Q: What does ML-r2SCAN with HSE06 band edges give for the Ta5Si3–GaN(0001) interface (remark: this method failed a lab check)?
A: The ΦBn is 0.99 eV.

Task: estimate the ML-r2SCAN with HSE06 band edges result for the PtSn4–ZnO(000-1) interface (remark: this method failed a lab check).
Answer: ΦBn 0.23 eV

Q: What does ML-r2SCAN with HSE06 band edges give for the VCoSi–c-BN(001) interface (remark: this method failed a lab check)?
A: The ΦBn is 3.16 eV.

Task: estimate the ML-r2SCAN with HSE06 band edges result for the LaB6–AlGaN2(000-1) interface (remark: this method failed a lab check).
Answer: ΦBn 1.85 eV

Task: estimate the ML-r2SCAN with HSE06 band edges result for the TaNi2Ga–Si(001) interface, with segregated Sc (remark: this method failed a lab check).
Answer: ΦBn 0.35 eV

Task: estimate the ML-r2SCAN with HSE06 band edges result for the NbB2–SiGe(001) interface (remark: this method failed a lab check).
Answer: ΦBn 0.66 eV

Task: estimate the ML-r2SCAN with HSE06 band edges result for the Pt3Ga–GaN(000-1) interface (remark: this method failed a lab check).
Answer: ΦBn 1.48 eV

Task: estimate the ML-r2SCAN with HSE06 band edges result for Er2Pt on 4H-SiC(0001) (remark: this method failed a lab check; 4f levels left out).
Answer: ΦBn 1.26 eV

Task: estimate the ML-r2SCAN with HSE06 band edges result for the MgCu2–InGaAs2(110) interface (remark: this method failed a lab check).
Answer: ΦBn -0.12 eV

Q: What does ML-r2SCAN with HSE06 band edges give for the IrSi–F-terminated diamond(001) interface (remark: this method failed a lab check)?
A: The ΦBn is 1.72 eV.

Q: What does ML-r2SCAN with HSE06 band edges give for the Ti2N–CdTe(001) interface (remark: this method failed a lab check)?
A: The ΦBn is 0.35 eV.

Q: What does ML-r2SCAN with HSE06 band edges give for TaS2 on SiGe(110) (remark: this method failed a lab check)?
A: The ΦBn is 0.40 eV.

Task: estimate the ML-r2SCAN with HSE06 band edges result for Au3In on SiGe(001) (remark: this method failed a lab check).
Answer: ΦBn 0.84 eV

Task: estimate the ML-r2SCAN with HSE06 band edges result for the Ta5Si3–ZnSe(110) interface (remark: this method failed a lab check).
Answer: ΦBn 0.77 eV

Task: estimate the ML-r2SCAN with HSE06 band edges result for the Hf3Rh5–α-Ga2O3(0001) interface (remark: this method failed a lab check).
Answer: ΦBn 0.39 eV

Task: estimate the ML-r2SCAN with HSE06 band edges result for the TaIr3–Ga2AsSb(110) interface (remark: this method failed a lab check).
Answer: ΦBn 0.12 eV

Task: estimate the ML-r2SCAN with HSE06 band edges result for the Hf5Si3–3C-SiC(110) interface (remark: this method failed a lab check).
Answer: ΦBn 0.46 eV

Task: estimate the ML-r2SCAN with HSE06 band edges result for the TiSi2–c-BN(110) interface (remark: this method failed a lab check).
Answer: ΦBn 2.93 eV

Task: estimate the ML-r2SCAN with HSE06 band edges result for the La2Ni3–AlGaN2(10-10) interface (remark: this method failed a lab check).
Answer: ΦBn 1.94 eV

Q: What does ML-r2SCAN with HSE06 band edges give for TiGa3 on InAs(110) (remark: this method failed a lab check)?
A: The ΦBn is -0.45 eV.

Task: estimate the ML-r2SCAN with HSE06 band edges result for Fe3Si on AlGaAs2(110) (remark: this method failed a lab check).
Answer: ΦBn 0.71 eV

Q: What does ML-r2SCAN with HSE06 band edges give for the LaC2–Si(111) interface (remark: this method failed a lab check)?
A: The ΦBn is 0.35 eV.

Q: What does ML-r2SCAN with HSE06 band edges give for Sc5Si3 on diamond(001) (remark: this method failed a lab check)?
A: The ΦBn is 3.96 eV.

Task: estimate the ML-r2SCAN with HSE06 band edges result for the ErAu–AlN(10-10) interface (remark: this method failed a lab check; 4f levels left out).
Answer: ΦBn 2.54 eV